# Values estimated by a neural network for possibly hypothetical materials (not simulated directly)

Formula & Symmetry & Functional & Estimated E_gap [eV] \\
\hline
MnCa₅Ga₂ & P4/mmm & ML-r²SCAN & 0.0 \\
Y₈P₃Se₂S₂ & P6₃/mmc & ML-GGA-PBEsol & 0.0 \\
Sr₂PdAu₃Sn₄ & P4̄m2 & ML-r²SCAN & 0.0 \\
CuAuSn & P6₃/mmc & ML-r²SCAN & 0.0 \\